Estimates for ideal, clean interfaces

| compound | method | remark | result |
|---|---|---|---|
| hexagonal Ru₇B₃(11-20) grown on MgCu2-type ZrW₂(111) | ML-predicted r²SCAN+rVV10 | - | separation work 5.93 J/m^2 |
| rhombohedral HgIn(01-12) grown on cubic TmAu(100) | ML-predicted r²SCAN+rVV10 | - | separation work 2.29 J/m^2 |
| PdSi(011) (MnP structure)/Cd(0001) interface | ML-predicted r²SCAN+rVV10 | this method has passed no lab check, and failed one on pairs that react | ideal work of separation (W_sep) 1.58 J/m^2 |
| hexagonal Ti(0001) grown on orthorhombic perovskite NaMgF₃(001) | ML-predicted r²SCAN+rVV10 | this method failed a lab check: work of separation | separation work 1.12 J/m^2 |
| P-62m Pt2Ge(10-10) on P63/m Nb3S4(10-10) | ML-predicted r²SCAN+rVV10 | - | separation work 1.94 J/m^2 |
| orthorhombic FeAl₆(100) grown on tetragonal TaRu(101) | ML-predicted r²SCAN+rVV10 | - | separation work 3.74 J/m^2 |
| Pm-3m CsHgF3(110) on Cc Ga2Se3(010) | ML-predicted r²SCAN+rVV10 | - | separation work 0.81 J/m^2 |
| I41/amd Mo2N(001) on I4/mmm Pt2Si(100) | ML-predicted r²SCAN+rVV10 | - | separation work 2.89 J/m^2 |
| cubic BaSnO₃(110) grown on tetragonal AgInS₂(110) | ML-predicted r²SCAN+rVV10 | - | separation work 1.35 J/m^2 |
| Mo₅Si₃(101) (W5Si3 structure)/Ir(111) interface | ML-predicted r²SCAN+rVV10 | this method has passed no lab check, and failed one on pairs that react | ideal work of separation (W_sep) 5 J/m^2 |
| cubic Co₂MnSi(110) grown on TiO₂(101) (P4₂/mnm) | ML-predicted r²SCAN+rVV10 | this method failed a lab check: work of separation | separation work 1.21 J/m^2 |
| tetragonal SrGa₄(101) grown on wolframite-type ZnWO₄(110) | ML-predicted r²SCAN+rVV10 | this method failed a lab check: work of separation | separation work 1.87 J/m^2 |
| P4/mmm MnPt(101) on P4/nmm CaHI(001) | ML-predicted r²SCAN+rVV10 | this method failed a lab check: work of separation | separation work 0.35 J/m^2 |
| Pn-3m Cu2O(111) on R-3m B6O(10-11) | ML-predicted r²SCAN+rVV10 | - | separation work 2.6 J/m^2 |
| R-3m LiPb(10-11) on P4/mbm YB4(001) | ML-predicted r²SCAN+rVV10 | - | separation work 2.98 J/m^2 |
| cubic TaIr₃(111) grown on monoclinic TaTe₂(20-1) | ML-predicted r²SCAN+rVV10 | - | separation work 1.65 J/m^2 |